Calculated results with some random noise added

According to approximate HSE06, Ga on Hf's site in HfZrO4 in Pc (an ordered alloy) (remark: the host may rearrange around Ga_Hf(+1)) has a transition level below conduction band (+1/0) of 4.91 eV.

According to approximate HSE06, P on S's site next to Ta on Mo's site in 2H-MoS2 in P63/mmc has a transition level below conduction band (-1/-2) of 0.47 eV.

According to approximate HSE06, a missing In atom neighboring W incorporated on the In sublattice (VIn–WIn) in InGaZnO4 in P2/m (alloy in an ordered configuration) has a transition level below conduction band (0/-1) of -0.52 eV.

According to approximate HSE06, an oxygen–aluminum divacancy (VO–VAl) in rhombohedral perovskite LaAlO3 has a transition level below conduction band (-1/-2) of 1.13 eV.

According to approximate HSE06, a missing O atom neighboring B incorporated on the Mg sublattice (VO–BMg) in MgO (remark: B_Mg–v_O can rearrange into a lower defect) has a transition level below conduction band (+2/+1) of 3 eV.

According to approximate HSE06, a native O interstitial neighboring Si incorporated on the La sublattice (O_i–Si_La) in A-La2O3 (remark: the host may rearrange around Si_La–O_i(-3)) has a transition level below conduction band (-1/-3) of 0.72 eV.